* AlxGa1−xAs (x = 0.3125)/In0.8125Al0.1875As0.5625P0.4375 interface, (001) orientation, at the in-plane lattice constant of GaAs: ML-HSE06+SOC (remark: this method failed a lab check) VBM of the first layer relative to the second layer -0.10 eV